{"compound": "Ba4Sr3In2TeAs6", "space_group": "Pc", "method": "ML-r2SCAN+rVV10", "isochoric specific heat capacity (298 K) [J/(g K)]": 0.240}
{"compound": "Sr3CaZr4O12", "space_group": "Pm", "method": "ML-r2SCAN", "largest squared thickness coupling factor [%]": 0.20}
{"compound": "Ag2PbSnSe4", "space_group": "I-42m", "method": "ML-r2SCAN+rVV10 and r2SCAN", "unsigned hydrostatic piezo coefficient dh [pC/N]": 0.62}
{"compound": "N-terminated diamond(100) with a Ti3Pt5 overlayer", "method": "ML-r2SCAN with HSE06 band edges", "remark": "this method failed a lab check", "Schottky barrier height for holes [eV]": 1.91}